At the ML-r2SCAN level, ZrH on H-terminated diamond(001) shows a γ_int of 1.69 J/m2.
At the ML-r2SCAN level, a VCoSi/AlSb (001) Schottky contact shows a γ_int of 1.70 J/m2.
At the ML-r2SCAN level, ZrNi2Ga on GaN(10-10) shows a γ_int of 0.64 J/m2.
At the ML-r2SCAN level, a La₂Sn₅/CdZnTe₂ (001) Schottky contact shows a γ_int of -0.40 J/m2.
At the ML-r2SCAN level, an YPd₃/Si (110) Schottky contact shows a γ_int of -0.06 J/m2.
At the ML-r2SCAN level, a Mo₃Ga/In₂AsP (001) Schottky contact shows a γ_int of 1.02 J/m2.
At the ML-r2SCAN level, NbO on Si(111) shows a γ_int of -0.48 J/m2.
At the ML-r2SCAN level, a PtAl₂/GaAs (100) Schottky contact shows a γ_int of 1.02 J/m2.
At the ML-r2SCAN level, Ni3Sn4 on AlGaSb2(110) shows a γ_int of 0.69 J/m2.
According to ML-r2SCAN, a HfPd₃/diamond (100) Schottky contact has a γ_int of 4.69 J/m2.
At the ML-r2SCAN level, a ReSi/InAlAs₂ (001) Schottky contact shows a γ_int of 1.64 J/m2.
At the ML-r2SCAN level, a LaPt₂/N-terminated diamond (100) Schottky contact shows a γ_int of 2.94 J/m2.
According to ML-r2SCAN, a NbB/3C-SiC (110) Schottky contact has a γ_int of 2.79 J/m2.
At the ML-r2SCAN level, a PtGe₂/SiGe (110) Schottky contact shows a γ_int of 0.72 J/m2.
At the ML-r2SCAN level, an ErSb/AlAs (110) Schottky contact shows a γ_int of 0.58 J/m2.
According to ML-r2SCAN, a HfRh/AlSb (001) Schottky contact has a γ_int of 0.32 J/m2.